ML-HSE06 + SOC gives the InAlAs (50% In)/InAs heterojunction on GaSb(001) (remark: this method failed a lab check) a valence band lineup (In0.5Al0.5As measured from InAs) of -0.10 eV.

ML-HSE06 + SOC gives In0.375Al0.375Ga0.25As/AlAs0.625Sb0.375 on Al0.9375Ga0.0625Sb(110) (remark: this method failed a lab check) a valence band lineup (In0.375Al0.375Ga0.25As measured from AlAs0.625Sb0.375) of -0.02 eV.

ML-HSE06 + SOC gives the Hg0.5Zn0.5Se0.5Te0.5/InAs heterojunction on AlAs0.25Sb0.75(001) (remark: this method failed a lab check) a valence band lineup (Hg0.5Zn0.5Se0.5Te0.5 measured from InAs) of -0.05 eV.

ML-HSE06 + SOC gives the InAlSb (37.5% In)/Al0.25Ga0.75As0.125Sb0.875 heterojunction on GaSb(001) (remark: this method failed a lab check) a valence band lineup (In0.375Al0.625Sb measured from Al0.25Ga0.75As0.125Sb0.875) of -0.01 eV.

ML-HSE06 + SOC predicts that the GaAs/In0.125Al0.8125Ga0.0625As0.375P0.625 heterojunction on GaSb(110) (remark: this method failed a lab check) has a valence band lineup (GaAs measured from In0.125Al0.8125Ga0.0625As0.375P0.625) of 0.53 eV.

ML-HSE06 + SOC predicts that the GeSn (6.25% Sn)/AlGaSb (25% Al) heterojunction on InAs(110) (remark: this method failed a lab check) has a valence band lineup (Ge0.9375Sn0.0625 measured from Al0.25Ga0.75Sb) of 0.23 eV.

ML-HSE06 + SOC gives In0.375Al0.5625Ga0.0625As0.25Sb0.75/InAs0.4375P0.5625 on InAs(001) (remark: this method failed a lab check) a valence band lineup (In0.375Al0.5625Ga0.0625As0.25Sb0.75 measured from InAs0.4375P0.5625) of 0.48 eV.

ML-HSE06 + SOC gives the AlGaAs (62.5% Al)/ZnSeTe (12.5% Te) heterojunction on GaAs(001) (remark: this method failed a lab check) a valence band lineup (Al0.625Ga0.375As measured from ZnSe0.875Te0.125) of 0.37 eV.

ML-HSE06 + SOC predicts that In0.0625Al0.25Ga0.6875N/In0.25Al0.125Ga0.625N on GaN(0001) (remark: this method failed a lab check) has a valence band lineup (In0.0625Al0.25Ga0.6875N measured from In0.25Al0.125Ga0.625N) of -0.29 eV.

ML-HSE06 + SOC predicts that the InAsSb (12.5% Sb)/Zn0.5Cd0.5Se0.5625Te0.4375 heterojunction on GaSb(001) (remark: this method failed a lab check) has a valence band lineup (InAs0.875Sb0.125 measured from Zn0.5Cd0.5Se0.5625Te0.4375) of 0.51 eV.

ML-HSE06 + SOC gives In0.25Ga0.75As/Hg0.5Cd0.5S0.625Se0.375 on InP(001) (remark: this method failed a lab check) a valence band lineup (In0.25Ga0.75As measured from Hg0.5Cd0.5S0.625Se0.375) of 0.71 eV.

ML-HSE06 + SOC predicts that Si0.75Ge0.25/Si0.15625Ge0.84375 on Si0.375Ge0.625(001) (remark: this method failed a lab check) has a valence band lineup (Si0.75Ge0.25 measured from Si0.15625Ge0.84375) of -0.44 eV.